Surrogate-model predictions

{"formula": "film of ErMg(111) [Pm-3m] on TiW(111) [Fd-3m] [bcc (111)]", "xc": "ML-estimated r2SCAN+rVV10", "work of separation [J/m²]": 3.6}
{"formula": "film of Hf3AlN(001) [Cmcm] on In(001) [I4/mmm]", "xc": "ML-estimated r2SCAN+rVV10", "work of separation [J/m²]": 2.2}
{"formula": "film of YB12(100) [Fm-3m] on YAg(100) [Pm-3m]", "xc": "ML-estimated r2SCAN+rVV10", "work of separation [J/m²]": 4}
{"formula": "film of Nb2AlC(10-10) [P63/mmc] on GdVO4(100) [I41/amd]", "xc": "ML-estimated r2SCAN+rVV10", "remark": "this method failed a lab check: work of separation", "work of separation [J/m²]": 1}